film of Rh(001) on B-terminated AlB2(10−14) (aluminium diboride type) by ML-r2SCAN+rVV10 (remark: this method failed a lab check) → work of separation (WoS) 4.65 J m-2
MnFeBe2 (Fm-3m), Fe and Be on each other's sites, charge: 0 by ML-DFT-r2SCAN → antisite pair formation energy (nearby sites) 0.57 eV
GaN/a-Ga0.8Al0.2O1.09N0.27 interface by ML-r2SCAN with hybrid band edges (remark: a learned potential made the glass; this method failed a lab check) → ΔE_c (Ga0.8Al0.2O1.09N0.27 relative to GaN) 0.50 eV
orthorhombic Ba3RuP3 (No. 64) by ML-DFT-r2SCAN → intraband plasma frequency 1.35 eV
cubic Cu3NbSe4(110) contacted by tetragonal MoO2(100) by ML-r2SCAN+rVV10 with HSE06 band edges (remark: this method failed a lab check) → E_c − E_F at the interface 1.63 eV
a-Bi44.3O34N21.7 by ML-DFT-r2SCAN (remark: a learned potential made the glass) → static dielectric constant 27.8
tetragonal BaAu2O4(112)/monoclinic As2Te3(100) by ML-r2SCAN+rVV10 with HSE06 band edges → valence band offset ΔE_v (positive if lower in As2Te3) -1.50 eV
a-Si18.6La15.7Ta1.4O64.3 by ML-DFT-r2SCAN (remark: a learned potential made the glass) → energy of formation -3.32 eV per atom
trigonal MnNi3HgO6 (No. 164) by ML-DFT-HSE06 → estimated bandgap energy 2.26 eV
TiNi3 on ZnO(000-1) by ML-r2SCAN with HSE06 band edges (remark: this method failed a lab check) → E_c − E_F at the interface 0.33 eV
amorphous Ga25As15Se34Te26 by ML-r2SCAN+D3 (remark: a learned potential made the glass) → energy of formation -0.26 eV per atom
(100)-oriented triclinic Nb2TeBr3 surface (No. 2) by ML-DFT-r2SCAN → surface energy 0.09 J m-2
cubic ordered Cd0.75Zn0.25Te (No. 215), Zr_Zn by ML-DFT-HSE06 (remark: further charges may be stable) → (0/+) thermodynamic transition level above the valence band edge 1.51 eV
amorphous Ca0.7Ta0.3O1.45 on 4H-SiC by ML-r2SCAN with hybrid band edges (remark: a learned potential made the glass; this method failed a lab check) → ΔE_c (Ca0.7Ta0.3O1.45 relative to 4H-SiC) -0.06 eV
monoclinic Bi3TlSn2S8 (No. 12), Li_i by ML-DFT-HSE06 (remark: further charges may be stable) → (0/+) thermodynamic transition level above the valence band edge 0.94 eV
TaCuIrPt amorphous alloy (atomic ratio Ta:Cu:Ir:Pt = 62:23:9:6) by ML-DFT-r2SCAN (remark: a learned potential made the glass) → formation energy E_f -0.02 eV per atom